La2YMgSc2Sn2 [Amm2]
functional: ML-DFT (r2SCAN)
ΔEf: -0.52 eV atom⁻¹

Rh-Nb compound Rh₃Nb₂ [R3̄m]
functional: ML-r2SCAN+rVV10
ΔEf: -0.43 eV atom⁻¹

cerium gold selenide CeAuSe₂ [R3̄m]
functional: ML-r2SCAN+rVV10
ΔEf: -1.31 eV atom⁻¹

NiCr4Te4 [P-6]
functional: ML-DFT (r2SCAN)
ΔEf: -0.27 eV atom⁻¹

BaPdNiSi [R3m]
functional: ML-DFT (r2SCAN)
ΔEf: -0.58 eV atom⁻¹

Ir2CoGa [Fm-3m]
functional: ML-DFT (r2SCAN)
ΔEf: -0.17 eV atom⁻¹

barium manganese oxide Ba₄Mn₆O₂₁ [P3₂21]
functional: ML-DFT (r2SCAN)
ΔEf: -1.97 eV atom⁻¹

CdSb₄Te₄ [R3m]
functional: ML-r2SCAN+rVV10
ΔEf: -0.14 eV atom⁻¹

Sc2CoNiAgAs2 [Pbam]
functional: ML-DFT (r2SCAN)
ΔEf: -0.76 eV atom⁻¹

BaZr2W2N7 [Cm]
functional: ML-r2SCANh
ΔEf: -1.12 eV atom⁻¹

Zr-Cu-Sn-Pd compound Zr₅Cu₂Sn₄Pd [P4/mmm]
functional: ML-DFT (r2SCAN)
ΔEf: -0.49 eV atom⁻¹

NH₄Co₄F₁₂ [I4̄3m]
functional: ML-DFT (r2SCAN)
ΔEf: -1.89 eV atom⁻¹